ML-r2SCAN and r2SCAN+rVV10 gives cubic ordered GaSb0.75As0.25 (No. 215) a static dielectric constant ε_0 of 16.4.